Estimates only: a machine-learned model predicted what each named method would give, and no value below is a calculation or measurement. Some random noise has been added.

In this work, the neutral-pair binding energy for C substituting for Te and Br at a site normally held by Te in adjacent positions in the CdTe lattice at the ML-predicted HSE06 level is 1.32 eV.
The ML-predicted HSE06 data give the neutral complex binding energy for interstitial Ti directly beside the Sc_Mg substitutional defect in rock-salt MgO as 1.0 eV.
For a complex of the Cr_Ti substitutional defect and the H_i defect at nearest-neighbour separation in rutile TiO2, ML-predicted HSE06 gives the neutral complex binding energy as 2.9 eV.
For the binding energy (drop in energy from two distant neutral defects to one neutral pair) of one Br atom in place of a host O atom adjacent to the Ru interstitial in polar orthorhombic HfO2, ML-predicted HSE06 yields -0.6 eV.
The ML-predicted HSE06 functional places the complex binding energy (sum of the two neutral formation energies minus that of the neutral pair) for the nearest-neighbour pair of Ti substituting for Hf and As on the Hf sublattice in HfSiO4 (I41/amd) at 1.4 eV.
In this work, the neutral binding energy (referenced to the two isolated neutral defects, positive if pairing is favoured) for Te substituting for O as a nearest neighbour of Ni substituting for Zr in ZrO2 (P21/c) at the ML-predicted HSE06 level is about 3.71 eV.
Based on ML-predicted HSE06, the defect-defect binding energy for a defect pair in monolayer MoS2 with substitutional O on the S site next to an adsorbed W atom (remark: all defects neutral) is estimated at 1.3 eV.
The value we adopt for the ML-predicted HSE06 pair stabilization energy (energy saved by combining two neutral defects into a neutral complex) of Te on the O sublattice in the first coordination shell of the Y-on-Ce substitution in CeO2 (Fm-3m) is 0.58 eV.
For the pairwise binding energy of the 1NN complex of the Re_Si substitutional defect with one As atom in place of a host C atom in 3C-SiC (remark: all defects neutral), ML-predicted HSE06 yields 2.2 eV.
For B occupying one Si site with Au substituting for Si as its nearest neighbour in β-Si3N4 (remark: all defects neutral), the ML-predicted HSE06 defect-pair binding energy is about 1.50 eV.
For Si substituting for S next to P occupying one S site in monolayer WS2, we find the ML-predicted HSE06 association energy (energy released on pairing, with all species neutral) to be 0.96 eV.
For the pair binding energy of a single Ni interstitial in the first coordination shell of Hf substituting for Al in AlN (remark: all defects neutral), ML-predicted HSE06 yields 0.76 eV.
The ML-predicted HSE06 value of the binding energy (neutral pair relative to its separate neutral parts, positive if bound) for monolayer WS2 with the Nb adatom sitting right next to substitutional Al on the W site is 2.5 eV.
Note on the C_Se substitutional defect and Sb on the Se sublattice on neighbouring sites in monolayer WSe2: association energy (energy released on pairing, with all species neutral) with ML-predicted HSE06 is about 0.41 eV.
